Neural-network predictions for known or invented materials

ML-r2SCAN run on C4 Fe1 Ni1 S2 Sn8 in Cm, No. 8 finished: ħω_p = 2.35 eV
ML-r2SCAN run on V12ZrAl3 in Pmmm finished: ħω_p = 1.98 eV
ML-r2SCAN run on As2 Cu1 Sn1 in I-42d, No. 122 finished: ħω_p = 4.23 eV
ML-r2SCAN+rVV10 run on Ni1 O2 Te6 in C2/m, No. 12 finished: ħω_p = 3.03 eV
ML-r2SCAN run on Cr6 Ge1 Si3 Zn1 in C2/m, No. 12 finished: ħω_p = 1.65 eV
ML-r2SCAN, from the Fermi surface run on La2 Ni5 Si3 in P4/mmm, No. 123 finished: mean plasma frequency = 3.24 eV
ML-r2SCAN run on Be3 Ti1 in R-3m, No. 166 finished: ħω_p = 3.48 eV
ML-r2SCAN run on Ca1 Ga7 In5 in P6_3mc, No. 186 finished: ħω_p = 5.30 eV
ML-r2SCAN, from the Fermi surface run on Ag2 O7 Sc1 Ta2 in I4/mmm, No. 139 finished: mean plasma frequency = 2.41 eV
ML-r2SCAN run on Al4 Au4 Ca3 in Immm, No. 71 finished: ħω_p = 4.53 eV
ML-r2SCAN run on Zr10InGaRu12 in Cmmm finished: ħω_p = 3.17 eV
ML-r2SCAN run on Au4 Cu8 Ni1 Os7 Pd5 in Pm, No. 6 finished: ħω_p = 3.65 eV
ML-r2SCAN run on Ca1 Sc4 Sn1 in F-43m, No. 216 finished: ħω_p = 1.67 eV
ML-r2SCAN+U run on Co1 O10 Ru2 V3 in P6_3mc, No. 186 finished: ħω_p = 0.63 eV
ML-r2SCAN run on La2Ni4InSi3 in P-4m2 finished: ħω_p = 4.07 eV
ML-r2SCAN run on Nb1 Ru3 Y2 in Cmmm, No. 65 finished: ħω_p = 4.73 eV
ML-r2SCAN, from the Fermi surface run on B3 Nb5 in I4/mcm, No. 140 finished: mean plasma frequency = 3.77 eV
ML-r2SCAN run on Ca7Y14Cu21Ni2Au in R3m finished: ħω_p = 2.78 eV
ML-r2SCAN run on In12 Mg7 Zn1 in P-1, No. 2 finished: ħω_p = 6.18 eV
ML-r2SCAN run on Y4ZnPS2 in P2/m finished: ħω_p = 2.87 eV
ML-r2SCAN run on Al9 Ir3 La1 in R32, No. 155 finished: ħω_p = 3.04 eV
ML-r2SCAN run on B2 Co5 Mn1 Ti2 in P4/mbm, No. 127 finished: ħω_p = 2.43 eV
ML-r2SCAN run on Ag1 Mg5 Pt4 in P4/mmm, No. 123 finished: ħω_p = 6.48 eV
ML-r2SCAN run on La2GaSi in Amm2 finished: ħω_p = 2.47 eV